Neural-network predictions:

triclinic Cd2SeO5 in P-1, no. 2, neutral O monovacancy (V_O), O-rich; ML-r2SCAN; defect formation energy: 1.26 eV
hexagonal lanthanum titanium antimonide La3TiSb5 in P6_3/mcm, no. 193, neutral La monovacancy (V_La), La-rich; ML-r2SCAN+rVV10; defect formation energy: 4.46 eV
YRh2P2 in P4/nmm, neutral Y vacancy, Y-rich; ML-r2SCAN; defect formation energy: 4.17 eV
ScNiGa5 in P4/mmm, neutral Ni vacancy, Ni-rich; ML-r2SCAN; defect formation energy: 1.43 eV
Er3Au6Sn5 in Immm, neutral Au vacancy, Au-rich; ML-r2SCAN; defect formation energy: 0.41 eV
monoclinic manganese oxide Mn3O5 in P2/c, no. 13, neutral Mn monovacancy (V_Mn), Mn-rich; ML-r2SCAN+U; defect formation energy: 5.81 eV
trigonal barium yttrium selenide BaY2Se3 in P-3m1, no. 164, neutral Se monovacancy (V_Se), Se-rich; ML-r2SCAN+rVV10; defect formation energy: 4.78 eV
Ba3Lu2O5S in P4/mmm, neutral Lu vacancy, Lu-rich; ML-r2SCAN; defect formation energy: 12.01 eV
trigonal aluminum vanadium selenide AlV4Se8 in P3m1, no. 156, neutral Se monovacancy (v_Se), Se-rich; ML-r2SCAN; defect formation energy: 2.55 eV
orthorhombic FeLi4GeO6 in Ibam, no. 72, neutral Li monovacancy (V_Li), Li-rich; ML-r2SCAN+U; defect formation energy: 4.29 eV
Sc3Co2Fe in P4/mmm, neutral Co vacancy, Co-rich; ML-r2SCAN; defect formation energy: 0.95 eV
Cr3Pt in Pm-3n, neutral Pt vacancy, Pt-rich; ML-r2SCAN; defect formation energy: 3.60 eV
Ra4Nb2O9 in P63/m, neutral O vacancy, O-rich; ML-r2SCAN; defect formation energy: 5.77 eV
triclinic Ti4GeSi7 in P-1, no. 2, neutral Ti monovacancy (V_Ti), Ti-rich; ML-r2SCAN; defect formation energy: 2.93 eV
LiSr4AsTe2Se in P63/mmc, neutral Se vacancy, Se-rich; ML-r2SCAN+rVV10; defect formation energy: 5.31 eV
Y8Sc7CrO24 in P-1, neutral O vacancy, O-rich; ML-HSE06; defect formation energy: 6.17 eV
rhombohedral B6WO12 in R-3, no. 148, neutral O monovacancy (V_O), O-rich; ML-r2SCAN; defect formation energy: 5.25 eV
Ho2O(SO4)2 in P-1, neutral O vacancy, O-rich; ML-r2SCAN; defect formation energy: 2.62 eV
monoclinic indium iron carbide In5Fe7C6 in C2, no. 5, neutral Fe monovacancy (V_Fe), Fe-rich; ML-r2SCAN; defect formation energy: 1.10 eV
TaFeB3 in Cmcm, neutral B vacancy, B-rich; ML-r2SCAN; defect formation energy: 0.72 eV
monoclinic Y2NiGa2 intermetallic in C2/m, no. 12, neutral Ga monovacancy (V_Ga), Ga-rich; ML-r2SCAN; defect formation energy: 2.17 eV
trigonal strontium lanthanum oxide Sr3LaO4 in P31m, no. 157, neutral O monovacancy (V_O), O-rich; ML-r2SCAN; defect formation energy: 6.61 eV
tetragonal Ta4InAg2 intermetallic in I4/mmm, no. 139, neutral Ag monovacancy (V_Ag), Ag-rich; ML-r2SCAN; defect formation energy: 1.25 eV
trigonal Y2TeO6 in P321, no. 150, neutral O monovacancy (V_O), O-rich; ML-r2SCAN; defect formation energy: 3.34 eV
orthorhombic MoIr intermetallic in Pmma, no. 51, neutral Mo monovacancy (V_Mo), Mo-rich; ML-r2SCAN; defect formation energy: 3.17 eV
Tc2RhRu in P-4m2, neutral Rh vacancy, Rh-rich; ML-r2SCAN; defect formation energy: 3.15 eV
trigonal Li2ZrN2 (lithium zirconium nitride) in P-3m1, no. 164, neutral N monovacancy (V_N), N-rich; ML-r2SCAN+D4; defect formation energy: 4.43 eV
monoclinic H2TeO4 (metatelluric acid) in P2_1/c, no. 14, neutral Te monovacancy (V_Te), Te-rich; ML-r2SCAN; defect formation energy: 8.32 eV
triclinic Li6Tb2Si3Hg3Se7S9 in P1, no. 1, neutral Li monovacancy (V_Li), Li-rich; ML-r2SCAN; defect formation energy: 3.27 eV
V3In in Pm-3n, neutral V vacancy, V-rich; ML-r2SCAN; defect formation energy: 1.87 eV
monoclinic barium niobium nitride Ba2NbN3 in C2/c, no. 15, neutral N monovacancy (V_N), N-rich; ML-r2SCAN; defect formation energy: 3.50 eV
monoclinic lithium magnesium copper oxide LiMg2CuO4 in C2/m, no. 12, neutral Li monovacancy (V_Li), Li-rich; ML-r2SCAN+U; defect formation energy: 4.81 eV